Zn (0001) on Si-terminated Mo<sub>3</sub>Si (110)
functional: ML-r2SCAN+rVV10
remark: this method failed a lab check
Young's contact angle: 1 degrees

Mo(110) on C(111) (diamond structure)
functional: ML-r2SCAN+rVV10
remark: this method failed a lab check
Young's contact angle: 98 degrees

Rh (111) on Li<sub>2</sub>SiO<sub>3</sub> (100)
functional: ML-r2SCAN+rVV10
remark: this method failed a lab check
Young's contact angle: 140 degrees

Cu (111) on BaF<sub>2</sub> (110)
functional: ML-r2SCAN+rVV10
remark: this method failed a lab check
Young's contact angle: 142 degrees